Machine-learning estimates for known or invented materials

We ran ML-r2SCAN+rVV10 with HSE06 band edges on the cubic SrS(100)/orthorhombic Ag2BaSnS4(001) interface and found that its VBM of the film relative to the substrate is -0.83 eV.
We ran ML-r2SCAN+rVV10 on Tl(0001) on SrMoO4(112) (scheelite structure) (remark: this method failed a lab check) and found that its work of separation is 0.41 J m-2.
When BaLi4Mn2NiP4O16 in P2_1/m is calculated with ML-r2SCAN and HSE06, the εs is 8.8.
We ran ML-hybrid DFT (HSE06) on the (001) surface of MgIn2SnSb4 in I-42m (from the bulk band edges) and found that its E_vac − E_VBM is 4.82 eV.